Rough figures, taken from calculations and perturbed at random

compound; space group; system; functional; remark; result
o-hafnium(IV) oxide; #29; Al-for-Hf substitution neighboring a Sc-for-Hf substitution; approximate HSE06; the host may rearrange around Al_Hf–Sc_Hf(0); binding energy of the complex (neutral defects, energy released on pairing) 1.61 eV
θ-Al2O3; C2/m; N on O's site next to a vacancy of Al; approximate HSE06; N_O–v_Al can rearrange into a lower defect; binding energy of the complex (N_O⁺ + V_Al⁰ ⇌ (N_O-V_Al)⁺, energy released on pairing) 4.95 eV